Every entry in this file is a machine-learned estimate of what the listed functional would return, not a calculated or measured result. Some random noise has been added.

ML-predicted r²SCAN+rVV10 relaxed film-substrate work of separation for W (110) on rock salt-structured TiC (110) with a sheet density of 7.6e14 Si atoms per cm² between them (remark: this method has passed no lab check, and failed one on pairs that react): 3.4 J m-2.
In the case of an overlayer of Ag (111) on TiO2 (110) (rutile type) with H at 1/4 monolayer coverage at the buried interface (remark: this method failed a lab check: a work of adhesion's change between two substrates), the relaxed separation work (lower of the values for leaving the impurity on the film or on the substrate) from ML-predicted r²SCAN+rVV10 is about 0.9 J m-2.
ML-predicted r²SCAN+rVV10 | an overlayer of Cu (111) on MoSi-terminated A15-structured Mo3Si (001) with H impurities at 7.4e14 cm⁻² at the buried interface (remark: this method has passed no lab check, and failed one on pairs that react) | work of separation after relaxation | 2.5 J m-2
In the ML-predicted r²SCAN+rVV10 description of a layer of Cu (111) on a substrate of BaO-terminated cubic perovskite-structured BaZrO3 (001) with a sheet density of 1.9e14 O atoms per cm² sandwiched between them (remark: this method failed a lab check: a work of adhesion's change between two substrates), the relaxed adhesion energy (work per area to split the interface, minimized over which surface keeps the impurity) is 0.8 J m-2.
Based on ML-predicted r2SCAN, the relaxed work of separation for Zr-terminated aluminium diboride-structured ZrB2 (0001) coated with Pd (111), with 9.9e14 B atoms per square centimetre at the boundary (remark: not checked against measurements) is estimated at 4.23 J m-2.
Using ML-predicted r2SCAN, we find that the relaxed separation energy per unit area for the interface between In (101) and wurtzite-structured ZnO (10-10) containing a sheet density of 1.2e15 S atoms per cm² (remark: not checked against measurements) is 0.74 J m-2.
Applied to the CuAu (101)/Co2Si-structured Ni2Si (210) interface with O at 5.6 atoms per nm² (remark: not checked against measurements), ML-predicted r2SCAN gives the interfacial work of separation (both surfaces relaxed, impurity retained by the one that binds it more strongly) as 1.3 J m-2.
The short answer is that the ML-predicted r²SCAN+rVV10 interfacial work of separation for Mo (110) on TaN-terminated ε-Fe2N-structured Ta2N (11-21) with Ti at a coverage of 0.38 ML trapped beneath the film (remark: this method has passed no lab check, and failed one on pairs that react) is 4.2 J m-2.
The ML-predicted r2SCAN data give the work of separation (relaxed separated slabs minus the joined interface, per unit area, with the impurity on its preferred side) for an overlayer of TiN (001) on WC-terminated ζ-Fe2N-structured W2C (110) with Zr at 1/3 monolayer coverage at the buried interface (remark: not checked against measurements) as 1.4 J m-2.
For the CuPd (110)/Hf-terminated orthorhombic perovskite-structured SrHfO3 (101) interface with 11.3 S atoms per square nanometre (remark: not checked against measurements), the film-substrate work of separation (including relaxation, with the impurity remaining on the surface where it is more stable) expected from ML-predicted r2SCAN is 0.16 J m-2.
Method: ML-predicted r²SCAN+rVV10; property: work of separation after relaxation; structure: Ru (0001) bonded to BaO-terminated cubic perovskite-structured BaZrO3 (001) with a sheet density of 6.6e14 F atoms per cm² in between (remark: this method failed a lab check: a work of adhesion's change between two substrates); value: about 1.3 J m-2.
For the In (101)/FeB-structured HfSi (111) interface after the addition of O impurities at 1.0e15 cm⁻² (remark: not checked against measurements), the ML-predicted r2SCAN interfacial work of separation (both surfaces relaxed, impurity retained by the one that binds it more strongly) is 0.47 J m-2.
The predicted relaxed interfacial work of separation for Sb (0001) deposited over a sheet density of 5.8e14 Al atoms per cm² on Al2O3 (0001) (corundum type) (remark: this method failed a lab check: a work of adhesion's change between two substrates), using ML-predicted r²SCAN+rVV10, is 1.0 J m-2.
The ML-predicted r²SCAN+rVV10 work of separation (relaxed, with the impurity staying on whichever surface gives the lower energy) for the interface between Nb (110) and rutile-structured SnO2 (100) containing 2.2 S atoms per square nanometre (remark: this method failed a lab check: a work of adhesion's change between two substrates) is about 3.4 J m-2.
